Within ML-r2SCAN shifted to the HSE06 gap, CsHfPdSe3O12 [P2] is found to have an estimated offset of the absorption onset above the band gap of 0.081 eV.

C3Sc4 [#220] was studied in ML-r2SCAN shifted to the HSE06 gap, where its static refractive index n(0) equals 3.74.

Within ML-r2SCAN+U, CrI3NiO12Ti [#161] is found to have a P-wave velocity VP of 4.88 km/s.

Within ML-DFT-r2SCAN, GdScMnB6 [Pbam] is found to have an energy of the lowest non-ferromagnetic order relative to the ferromagnetic state of -38 meV per magnetic atom.